Predictions of a model fitted to DFT for known or invented materials.

Calculations on a neutral Cr vacancy in V3Cr13 [Amm2] (Cr-rich) with ML-r²SCAN yield a formation enthalpy of 2.40 eV.
Calculations on a neutral vacant O site (Va_O) in SrZn(OH)4·H2O [P-1, no. 2] (O-rich) with ML-r²SCAN yield a formation enthalpy of 3.17 eV.
With ML-r²SCAN, we obtain for a neutral Cr vacancy in CrMg5 [F-43m] (Cr-rich) a formation enthalpy of 0.35 eV.
Calculations on a neutral vacant Ge site (Va_Ge) in ScTaGe2 [R-3m, no. 166] (Ge-rich) with ML-r²SCAN yield a formation enthalpy of 1.86 eV.